Machine-learning estimates, not calculations

ML-predicted HSE06 run on rhombohedral LaAlO3 (R-3c), Sb on Al's site next to a vacancy of O finished: pairing energy (n-type limit, E_F = E_c, positive = bound) = 0.06 eV
surrogate HSE06 run on 2H-MoS2 (P63/mmc), Li on Mo's site next to Sb on Mo's site finished: pairing energy (Li_{Mo}× + Sb_{Mo}′ ⇌ (Li_{Mo}-Sb_{Mo})′, positive = bound) = 0.47 eV
ML-estimated HSE06 run on ferroelectric orthorhombic hafnium dioxide, pair made of a B dopant on a Hf site and a Ta dopant on a Hf site finished: pairing energy (B_{Hf}′ + Ta_{Hf}′′′ ⇌ (B_{Hf}-Ta_{Hf})′′′′, positive = bound) = 0.2 eV
ML-predicted HSE06 run on zinc-blende SiGe (No. 216), pair made of interstitial Mn and interstitial O, an ordered alloy finished: pairing energy (Mnᵢ•• + Oᵢ× ⇌ (Mnᵢ-Oᵢ)••, positive = bound) = 0.48 eV